formula  symmetry  theory  highest polar longitudinal frequency [cm-1]
TaCuBa₂O₆  Fm3̄m  ML-r2SCAN and HSE06  694
SnLiP  P6₃mc  ML-r2SCAN and r2SCAN+rVV10  375
LiPO₃  R3̄  ML-r2SCAN meta-GGA  1130
AlCa₂Sb₅O₁₁  P2₁/c  ML-r2SCAN meta-GGA  814
BaBiBSe4  C2/m  ML-r2SCAN and r2SCAN+rVV10  784
NdP₅  P2₁/m  ML-r2SCAN meta-GGA  489
ZnCd₂S₃  Imm2  ML-r2SCAN and r2SCAN+rVV10  328
TaSb₃O₈  Pc  ML-r2SCAN meta-GGA  878
C₁₃H₉ClCu₂N₄  P1̄  ML-r2SCAN and r2SCAN+rVV10  3211
Tb2CaGe4O12  P-1  ML-r2SCAN and HSE06  921
Cu₆GeMoS₈  P6₃mc  ML-r2SCAN meta-GGA  444
InZn₂AgSe₄  I4̄2m  ML-r2SCAN meta-GGA  235
InCdLiSe₃  Cm  ML-r2SCAN+rVV10 and r2SCAN  376
B₂AsSb  P4̄m2  ML-r2SCAN+rVV10 and r2SCAN  683
BaB₂O₆  Fddd  ML-r2SCAN meta-GGA  1440
Zn4Te3S  P-43m  ML-r2SCAN+rVV10 and r2SCAN  290
Al₂ZnSeS₃  P1  ML-r2SCAN meta-GGA  492
Nb₃HfO₆  R3̄  ML-r2SCAN meta-GGA  771
BeZn₂O₃  C2/c  ML-r2SCAN meta-GGA  929
AgNi2GaO4  Pca21  ML-r2SCAN meta-GGA  684
U₂Rb₂SiO₈F₂  I4₁/amd  ML-r2SCAN meta-GGA  1065
C₁₆H₁₂FeO₂Se  P1̄  ML-r2SCAN+rVV10 and r2SCAN  3250
Ba3As4  Fdd2  ML-r2SCAN and r2SCAN+rVV10  227
ZnAlHgTe  P1  ML-r2SCAN+rVV10 and r2SCAN  352
ScYGe₂O₇  C2  ML-r2SCAN meta-GGA  922
ThHfO₄  P2₁/c  ML-r2SCAN meta-GGA  709
TiZr₂S₆  C2/m  ML-r2SCAN+rVV10 and r2SCAN  366
Lu₄Sr₃O₉  R32  ML-r2SCAN meta-GGA  655
Pu₂ScBa₃O₉  P3m1  ML-r2SCAN+U and HSE06  723
GaCu2AgGe3S10  Cmc21  ML-r2SCAN meta-GGA  441
V₃MgO₈  C2/m  ML-PBEsol+U  1029
TiCaO₃  R3c  ML-r2SCAN meta-GGA  807